# Neural-network predictions (not first-principles results)

[ML-r²SCAN] Mg3Al3Co4 (P2/m): ratio of bulk modulus to shear modulus = 1.64
[ML-r²SCAN] Mg4RhCu3 (P4/mmm, #123): ratio of bulk modulus to shear modulus = 2.02
[ML-r²SCAN] Co4RhS8 (C2/m, #12): ratio of bulk modulus to shear modulus = 1.73
[ML-r²SCAN] Ru2Sb (Pnma, #62): ratio of bulk modulus to shear modulus = 2.68
[ML-r²SCAN] LaRu2Sb2 (I4/mmm, #139): ratio of bulk modulus to shear modulus = 2.07
[ML-r²SCAN] MgHfPd2 (Fm-3m, #225): ratio of bulk modulus to shear modulus = 3.02
[ML-r²SCAN] Nb5VRe3Ag3 (P-4m2, #115): ratio of bulk modulus to shear modulus = 2.76
[ML-r²SCAN] Sc2Pd4InSi3 (P-4m2, #115): ratio of bulk modulus to shear modulus = 3.66